Estimates from a network trained on simulations for real and hypothetical materials

Calculations on a-SiO2/a-HfO2 (oxide layer: 75% Sr + 25% Ti) with ML-r2SCAN (remark: a learned potential made the glass; this method failed a lab check; the HfO2 is largely crystalline) yield a threshold-voltage change (ΔV_TH) of -0.921 V. Calculations on a-SiO2/a-HfO2 (oxide layer: 50% Be + 50% Sr) with ML-r2SCAN (remark: a learned potential made the glass; this method failed a lab check; the HfO2 is largely crystalline) yield a threshold-voltage change (ΔV_TH) of -0.661 V. Calculations on amorphous SiO2/HfO2 with an oxide layer of 75% Li and 25% P with ML-r2SCAN (remark: a learned potential made the glass; this method failed a lab check; the HfO2 is largely crystalline) yield a threshold-voltage change (ΔV_TH) of -0.783 V. Calculations on amorphous SiO2/HfO2 with an oxide layer of 75% Ti and 25% P with ML-r2SCAN (remark: a learned potential made the glass; this method failed a lab check; the HfO2 is largely crystalline) yield a threshold-voltage change (ΔV_TH) of -0.207 V. Calculations on a-SiO2/a-HfO2 (oxide layer: 50% Ca + 50% Cs) with ML-r2SCAN (remark: a learned potential made the glass; this method failed a lab check; the HfO2 is largely crystalline) yield a threshold-voltage change (ΔV_TH) of -1.590 V. Calculations on a-SiO2/a-HfO2 (oxide layer: 50% Tb + 50% W) with ML-r2SCAN (remark: a learned potential made the glass; this method failed a lab check; the HfO2 is largely crystalline) yield a threshold-voltage change (ΔV_TH) of -0.229 V. With ML-r2SCAN, we obtain for amorphous SiO2/HfO2 with an oxide layer of 75% Pa and 25% Ti (remark: a learned potential made the glass; this method failed a lab check; the HfO2 is largely crystalline) a threshold-voltage change (ΔV_TH) of -0.179 V. Calculations on a-SiO2/a-HfO2 (oxide layer: 50% Bi + 50% Nb) with ML-r2SCAN (remark: a learned potential made the glass; this method failed a lab check; the HfO2 is largely crystalline) yield a threshold-voltage change (ΔV_TH) of -0.432 V. Calculations on amorphous SiO2/HfO2 with an oxide layer of 50% Lu and 50% W with ML-r2SCAN (remark: a learned potential made the glass; this method failed a lab check; the HfO2 is largely crystalline) yield a threshold-voltage change (ΔV_TH) of -0.099 V. Calculations on a-SiO2/a-HfO2 (oxide layer: 50% Ba + 50% Th) with ML-r2SCAN (remark: a learned potential made the glass; this method failed a lab check; the HfO2 is largely crystalline) yield a threshold-voltage change (ΔV_TH) of -0.938 V. Calculations on a-SiO2/a-HfO2 (oxide layer: 75% Ge + 25% Mo) with ML-r2SCAN (remark: a learned potential made the glass; this method failed a lab check; the HfO2 is largely crystalline) yield a threshold-voltage change (ΔV_TH) of -0.145 V. With ML-r2SCAN, we obtain for a-SiO2/a-HfO2 (oxide layer: 75% Na + 25% B) (remark: a learned potential made the glass; this method failed a lab check; the HfO2 is largely crystalline) a threshold-voltage change (ΔV_TH) of -1.374 V. With ML-r2SCAN, we obtain for a-SiO2/(Ra,Lu)O_x/a-HfO2 (interlayer with Ra:Lu = 50:50 and 10.9×10¹⁴ cations cm⁻²) (remark: a learned potential made the glass; this method failed a lab check; the HfO2 is largely crystalline) a threshold-voltage change (ΔV_TH) of -0.687 V. Calculations on amorphous SiO2/HfO2 with an oxide layer of 75% Nb and 25% Sc with ML-r2SCAN (remark: a learned potential made the glass; this method failed a lab check; the HfO2 is largely crystalline) yield a threshold-voltage change (ΔV_TH) of -0.144 V. Calculations on amorphous SiO2/HfO2 with an oxide layer of 75% Lu and 25% Ba with ML-r2SCAN (remark: a learned potential made the glass; this method failed a lab check; the HfO2 is largely crystalline) yield a threshold-voltage change (ΔV_TH) of -0.580 V. Calculations on amorphous SiO2/HfO2 with a dipole layer of Zr oxide (10.9×10¹⁴ cations/cm²) with ML-r2SCAN (remark: a learned potential made the glass; this method failed a lab check; the HfO2 is largely crystalline) yield a threshold-voltage change (ΔV_TH) of -0.091 V.